Estimated by a model fitted to DFT

* P63/mmc Zr3Al3C5(0001) on P-4m2 AlInAs2(112) [zincblende (110)]: ML-predicted r2SCAN+rVV10 (remark: this method failed a lab check: work of separation) work of separation 1.7 J/m²
* tetragonal TiGa3(112) on tetragonal Zr2Si(101): ML-predicted r2SCAN+rVV10 work of separation 3.17 J/m²
* Ni(001)/NbB(111): ML-predicted r2SCAN+rVV10 (remark: this method has passed no lab check, and failed one on pairs that react) work of separation 4.59 J/m²
* Ba(110)/Si2N2O(110): ML-predicted r2SCAN+rVV10 (remark: this method failed its lab check) work of separation 2.29 J/m²
* rocksaline MgMoN2(10-10) on grossite CaAl4O7(100): ML-predicted r2SCAN+rVV10 work of separation 1.16 J/m²
* trigonal Ti3O(0001) on C15 NdMg2(111): ML-predicted r2SCAN+rVV10 work of separation 2.78 J/m²
* tetragonal CuAu(110) on rhombohedral KSmS2(0001): ML-predicted r2SCAN+rVV10 (remark: this method failed a lab check: work of separation) work of separation 0.35 J/m²
* cubic GaP(110) on orthorhombic RuAs2(010): ML-predicted r2SCAN+rVV10 work of separation 1.74 J/m²
* Pnma HfSi(001) on Pm-3m CoAl(110): ML-predicted r2SCAN+rVV10 work of separation 3.06 J/m²
* Heusler Co2MnSn(111) on orthorhombic CaAg(111): ML-predicted r2SCAN+rVV10 work of separation 2.66 J/m²
* hexagonal YCu5(10-10) on hexagonal V2AlC(0001): ML-predicted r2SCAN+rVV10 work of separation 3.6 J/m²
* trigonal Ti6O(10-10) on CsCl-type YbIn(100): ML-predicted r2SCAN+rVV10 work of separation 3.15 J/m²
* cubic PtSn2(111) on trigonal BaMg2As2(0001): ML-predicted r2SCAN+rVV10 (remark: this method failed a lab check: work of separation) work of separation 1.34 J/m²
* cubic ScS(100) on cubic CuCl(110): ML-predicted r2SCAN+rVV10 (remark: this method failed a lab check: work of separation) work of separation 0.72 J/m²
* pyrochlore Bi2Ru2O7(100) on fcc Ag(100): ML-predicted r2SCAN+rVV10 work of separation 1.17 J/m²
* Cu(001) on Li3PO4(010) (lithiophosphate structure): ML-predicted r2SCAN+rVV10 (remark: this method failed a lab check: a work of adhesion's change between two substrates) work of separation 0.68 J/m²
* tetragonal Rb2CaH4(001) on cubic BaSnO3(100): ML-predicted r2SCAN+rVV10 work of separation 1.17 J/m²
* CuZn(110)/TiN(001): ML-predicted r2SCAN+rVV10 (remark: this method has passed no lab check, and failed one on pairs that react) work of separation 1.65 J/m²
* monoclinic InGa3N4(010) [wurtzite (11-20)] on tetragonal BiOBr(001): ML-predicted r2SCAN+rVV10 work of separation 0.56 J/m²
* orthorhombic NaAlF4(010) on orthorhombic GdAlO3(001): ML-predicted r2SCAN+rVV10 work of separation 1.11 J/m²
* CrB-type NiB(010) on cubic BaS(100): ML-predicted r2SCAN+rVV10 (remark: this method failed a lab check: work of separation) work of separation 0.71 J/m²
* fergusonite GdNbO4(010) on α-B6O(01-12): ML-predicted r2SCAN+rVV10 work of separation 2.73 J/m²
* trigonal ZrSe2(0001) on hexagonal K3Sb(0001): ML-predicted r2SCAN+rVV10 work of separation 0.57 J/m²
* Pm-3m BaZrO3(100) on Pca21 PtGeSe(010): ML-predicted r2SCAN+rVV10 work of separation 0.69 J/m²